crystal & space group & method & intrinsic resistivity at 300 K [uOhm cm] \\
\hline
Zr2NiGe2Pt & P4/mmm & ML-r2SCAN meta-GGA & 56 \\
Cr10Ga4ZnZr & P4/mmm & ML-r2SCAN meta-GGA & 61 \\
TaTi5C3 & P-3m1 & ML-r2SCAN meta-GGA & 43.2 \\
Ti5HfO6 & P-62m & ML-r2SCAN meta-GGA & 35.2 \\
GaAl2Lu6 & Immm & ML-r2SCAN meta-GGA & 139 \\
Zr6GaSi3Bi3C3 & P2_1 & ML-r2SCAN meta-GGA & 33.7 \\
AuMn & Pm-3m & ML-PBEsol with spin–orbit coupling & 11.5 \\
LaY6SnGe2Pt3 & Cmcm & ML-PBEsol with spin–orbit coupling & 109 \\
In2Zn2ZrY & Pmmm & ML-r2SCAN meta-GGA & 24.5 \\
Ti2Ca & Fd-3m & ML-r2SCAN meta-GGA & 91 \\
SnHf2Sc & Cmcm & ML-r2SCAN meta-GGA & 67 \\
Rh2Ru & I4/mmm & ML-r2SCAN meta-GGA & 7.4 \\